Values estimated by a neural network for possibly hypothetical materials.

Cu1 Rb3 Sn4 (#59)
functional: ML-DFT-r2SCAN
distance to the next valence band: 0.006 eV

C2/m NbAs<sub>2</sub>(10-1)/P-4m2 AlGaAs<sub>2</sub>(100) [zincblende (110)]
functional: ML-r2SCAN+rVV10 with HSE06 band edges
remark: this method failed a lab check
hole barrier: 0.85 eV